# Predictions of a model fitted to DFT (not calculations)

Within an ML model of the study of adsorption in HSE06 (starting from r2SCAN's structures), the (11-1) facet of K3AuO2 (space group C2/c) is found to have an adsorption energy of F by HSE06 of -0.30 eV.
Within ML-r2SCAN+rVV10, amorphous La55Pd35Bi10 oxide (remark: a learned potential made the glass) is found to have a Young's modulus of 68 GPa.
a film of KCl(100) on GaP(111)B was studied in ML-r2SCAN+rVV10 with HSE06 band edges, where its valence offset (film less substrate) equals -3.22 eV.
Within ML-r2SCAN, the (40-3) facet of YSc2Zr2Ta5 (space group C2/m) is found to have a surface energy of 1.69 J/m2.
Co2ReSe6 (space group P-31m) was studied in ML-r2SCAN+rVV10, where its plasma frequency equals 2.45 eV.
Within an ML model of the study of adsorption in HSE06 (starting from r2SCAN's structures), the (401) facet of Zn2CrTePd10 (space group P2_1/m) is found to have an adsorption energy of C by HSE06 of 2.56 eV.
Within ML-r2SCAN, Hf3VBa2C2 (space group P3m1) is found to have a formation energy of -0.22 eV/atom.
amorphous SiO2/HfO2 with a mixed-oxide dipole layer (75% Ac, 25% B) was studied in ML-r2SCAN (remark: a learned potential made the glass; this method failed a lab check; the HfO2 is largely crystalline), where its threshold shift equals -0.541 V.
Within ML-r2SCAN+rVV10 with HSE06 band edges, monolayer phosphorene/Os(10-10) (remark: this method failed a lab check) is found to have an electron barrier of 0.59 eV.
monolayer MoTe2/Hf(10-10) was studied in ML-r2SCAN+rVV10, where its unrelaxed work of separation equals 1.74 J/m².
Within ML-r2SCAN+rVV10, Ho5Sc2Te3Au5S5 (space group Pna2_1) is found to have a shear modulus of 33.1 GPa.
Within ML-r2SCAN+rVV10, AlW4S8 (space group F-43m) is found to have a formation energy of -0.86 eV/atom.
Within ML-r2SCAN+rVV10, C2/m HgCdO2(11-1) on P3121 GaPO4(0001) (remark: this method failed a lab check) is found to have a work of separation of 1.46 J/m².
Within ML-r2SCAN, a-Al2O3 with a Re3Y overlayer, with 2 O/nm² at the interface (remark: a learned potential made the glass; this method failed a lab check) is found to have an effective work function of 3.53 eV.
Within ML-RPBE, the (221) facet of FePt5Ga2 (space group Cmmm) is found to have an adsorption energy of N by RPBE of 0.68 eV.
A Zn dopant on a Ga site in InGa2As3 (space group Cc) was studied in ML-HSE06 (remark: further charges may be stable), where its transition level above valence band (0/-1) equals 0.00 eV.